Estimates for ideal, clean interfaces

| Crystal | Method | Remark | Work of separation [J/m²] |
|---|---|---|---|
| NbRu(101) on a Zr2Ni(211) substrate | ML-r2SCAN+rVV10 | - | 4.25 |
| InTe(110) on a Hf5Te4(100) substrate | ML-r2SCAN+rVV10 | - | 0.83 |
| YB6(111) on a ThRh3(100) substrate | ML-r2SCAN+rVV10 | - | 3.98 |
| PtTe(0001) on a CuRhO2(01-12) substrate | ML-r2SCAN+rVV10 | this method failed a lab check: work of separation | 1.04 |
| PtAl(100) on a CdAs2O6(10-10) substrate | ML-r2SCAN+rVV10 | this method failed a lab check: work of separation | 2.64 |
| Fm-3m Li2S(111) on Pnma YCuS2(001) | ML-r2SCAN+rVV10 | - | 0.54 |
| TiSi2(010) [Cmcm] on a Pd(100) substrate | ML-r2SCAN+rVV10 | - | 4.48 |
| Ti2AlN(0001) on an YRh2(111) substrate | ML-r2SCAN+rVV10 | - | 3.7 |
| LaCuOSe(100) on a tetragonal BaTiO3(210) substrate | ML-r2SCAN+rVV10 | - | 1.7 |
| Fm-3m ThP(100) on Pnma PtSi(011) | ML-r2SCAN+rVV10 | - | 1.83 |
| Pmmn Cu3Sn(001) on Pm-3m ZrIr3(100) | ML-r2SCAN+rVV10 | - | 3.89 |
| Ag2SO4(011) on a KMgF3(110) substrate | ML-r2SCAN+rVV10 | - | 0.86 |